Surrogate-model predictions

Pnma Ni2Si(001) on Fm-3m Na2O(111) | ML-r²SCAN+rVV10 (remark: this method failed a lab check: work of separation) | interfacial work of separation: 1.06 J m-2
P42/mnm TiO2(100) on Pnma PbCl2(100) | ML-r²SCAN+rVV10 | interfacial work of separation: 0.47 J m-2
Ir(111)–GeO2(101) (rutile structure) interface | ML-r²SCAN+rVV10 (remark: this method failed a lab check: a work of adhesion's change between two substrates) | interfacial work of separation: 1.49 J m-2
orthorhombic Pd7Se4(100) on a cubic CsPbF3(100) substrate | ML-r²SCAN+rVV10 (remark: this method failed a lab check: work of separation) | interfacial work of separation: 0.67 J m-2
cubic NbRh3(100) on a cubic Mo3Si(100) substrate | ML-r²SCAN+rVV10 | interfacial work of separation: 4.71 J m-2
hexagonal LaCu2(10-11) on an orthorhombic SnS(100) substrate | ML-r²SCAN+rVV10 (remark: this method failed a lab check: work of separation) | interfacial work of separation: 1.24 J m-2
tetragonal Ti2N(110) on a hexagonal LaGa2(0001) substrate | ML-r²SCAN+rVV10 | interfacial work of separation: 3.26 J m-2
hexagonal MoSe2(0001) on a tetragonal AlInP2(100) [zincblende (110)] substrate | ML-r²SCAN+rVV10 | interfacial work of separation: 0.3 J m-2
cubic Ir(100) on a tetragonal BaHBr(001) substrate | ML-r²SCAN+rVV10 (remark: this method failed a lab check: work of separation) | interfacial work of separation: 0.92 J m-2
Pt(111) on BeO(11−20) (wurtzite structure) | ML-r²SCAN+rVV10 (remark: this method failed a lab check: a work of adhesion's change between two substrates) | interfacial work of separation: 0.86 J m-2
orthorhombic WTe2(001) on a cubic PtAl(110) substrate | ML-r²SCAN+rVV10 | interfacial work of separation: 0.93 J m-2
cubic V3Ge(100) on a cubic Ag(111) substrate | ML-r²SCAN+rVV10 | interfacial work of separation: 2.25 J m-2
trigonal Pd3P2S8(0001) on a rhombohedral RbTmO2(0001) substrate | ML-r²SCAN+rVV10 | interfacial work of separation: 0.55 J m-2
Fd-3m LiGa(111) on Fm-3m DyH2(111) | ML-r²SCAN+rVV10 | interfacial work of separation: 1.02 J m-2
tetragonal IrO2(101) on a hexagonal WN(10-12) substrate | ML-r²SCAN+rVV10 | interfacial work of separation: 4.95 J m-2
Pm-3m FeRh(110) on I-42d CuGaS2(110) | ML-r²SCAN+rVV10 (remark: this method failed a lab check: work of separation) | interfacial work of separation: 2 J m-2
hexagonal Zr(0001) on a cubic Si(111) substrate | ML-r²SCAN+rVV10 (remark: this method failed a lab check: work of separation) | interfacial work of separation: 3.59 J m-2
orthorhombic BaAu2P4(001) on a cubic CaF2(111) substrate | ML-r²SCAN+rVV10 | interfacial work of separation: 0.34 J m-2
orthorhombic Ga(111) on a hexagonal Ba4Ta2O9(10-10) substrate | ML-r²SCAN+rVV10 (remark: this method failed a lab check: work of separation) | interfacial work of separation: 0.72 J m-2
tetragonal TiH2(112) on a rhombohedral NiS(11-20) substrate | ML-r²SCAN+rVV10 | interfacial work of separation: 1.93 J m-2
cubic ScNi2(110) on a cubic PrCd(111) substrate | ML-r²SCAN+rVV10 | interfacial work of separation: 2.89 J m-2
cubic SnTe(110) on a trigonal SnS2(0001) substrate | ML-r²SCAN+rVV10 | interfacial work of separation: 0.3 J m-2
cubic CuI(110) on a cubic LiAlSi(110) substrate | ML-r²SCAN+rVV10 | interfacial work of separation: 1.14 J m-2
tetragonal Mo2N(100) on a tetragonal TaRu(111) substrate | ML-r²SCAN+rVV10 | interfacial work of separation: 4.35 J m-2